Output of a DFT surrogate for real and hypothetical materials (not simulated directly):

[ML-r²SCAN+rVV10] La4NpSb2 [I-42d], (001) surface: E_vac − EF = 2.90 eV
[ML-r²SCAN+rVV10] P63/mmc Mg(0001) on Cmc21 Cs2S3(110) (remark: this method failed a lab check): separation work = 0.46 J/m2
[ML-r²SCAN with HSE06 band edges] ZrRuSi on GaN(0001) (remark: this method failed a lab check): barrier height ΦBn = 0.80 eV
[ML-r2SCAN] crystalline CuIr/Al2O3 interface (remark: a learned potential made the glass; this method failed a lab check): effective work function = 5.10 eV
[ML-r²SCAN+U] K3CdNi2F9 [P-3m1]: mh* = 5.4 m_e
[ML-r²SCAN+rVV10 with HSE06 band edges] K2BaCeSe4 [P2/m], Ba antisite on the Ce site, at the defect's most favorable μ limit (remark: further charges may be stable): E_form (EF at midgap) = 1.30 eV
[ML-r²SCAN+rVV10 with HSE06 band edges] monolayer Bi2Te3 in contact with NbC(100) (remark: this method failed a lab check): barrier height ΦBn = -0.86 eV
[ML-r2SCAN] La2GaAg2Pt5Rh6 [P4mm]: bulk modulus B0 = 171 GPa